Estimated by a model fitted to DFT

surrogate r2SCAN+rVV10 run on Fm-3m ScSb(100) on P6/mmm YCu5(10-10) finished: W_sep = 1.7 J/m²
surrogate r2SCAN+rVV10 run on SrSn(111) on top of NbGa3(112) finished: W_sep = 1.6 J/m²
surrogate r2SCAN+rVV10 run on Co(0001) on Mo2N(100) (anti-anatase structure) (remark: this method has passed no lab check, and failed one on pairs that react) finished: W_sep = 3.7 J/m²
surrogate r2SCAN+rVV10 run on Im-3m Ta(110) on Fm-3m BaS(100) (remark: this method failed a lab check: work of separation) finished: W_sep = 1.3 J/m²
surrogate r2SCAN+rVV10 run on TaS3(10-2) on top of LiPd(10-10) finished: W_sep = 1.3 J/m²
surrogate r2SCAN+rVV10 run on CdSnAs2(110) on top of BaSe3(100) finished: W_sep = 0.6 J/m²
surrogate r2SCAN+rVV10 run on P-62m Yb3Si5(10-11) on P6/mmm ScB2(0001) finished: W_sep = 3.2 J/m²
surrogate r2SCAN+rVV10 run on PaN(100) on top of Au(110) finished: W_sep = 2.6 J/m²